hexagonal Dy3(SeO3)4F (space group P6_3mc) | ML-HSE (remark: 4f levels left out) | estimated band gap: 5.80 eV
Lu7Ti14Zn3WO40 (space group P-1) | ML-r²SCAN+U | shear modulus: 71 GPa
ilmenite-type CaSnO3 (01-12) contacted by D88 Ti5Si3 (10-10) | ML-r²SCAN+rVV10 with HSE06 band edges (remark: this method failed a lab check) | electron barrier: 0.43 eV
monoclinic Sc2Tm4Se9 (space group P2_1/m) | an ML model of a calculation of effective masses (r²SCAN on HSE06+D3's structure, without spin-orbit coupling) | mean hole mass: 0.60 mₑ
MoCo (space group R-3m), (01-12) surface | ML-r²SCAN | surface energy: 2.88 J/m2
triclinic Pb2BiVO6 (space group P-1) | ML-r²SCAN | bulk modulus: 38.3 GPa
monoclinic P2Te2O9 (space group Cc), fluorine incorporated on the oxygen sublattice, in the growth environment that most promotes this defect | ML-r²SCAN with HSE06 band edges (remark: further charges may be stable) | formation energy with Fermi level in mid gap: 0.61 eV
tetragonal Hf3Te (space group P4/nmm) | ML-r²SCAN | bulk modulus: 48.3 GPa
Ba2MoO4 (space group P2/c) | ML-r²SCAN+U | estimated band gap: 1.07 eV
triclinic C6H9BrN2O6P2 (2 -1 1) (space group P-1) | ML-r²SCAN | adsorption energy of H by r2SCAN: 0.43 eV
bilayer SnLu2Te4 | ML-r²SCAN+rVV10 (remark: this method failed a lab check) | work of separation: 0.298 J/m²
monoclinic Sr4Nb2Al4ZnO16 (space group C2/c) | ML-r²SCANh | formation energy: -3.15 eV/atom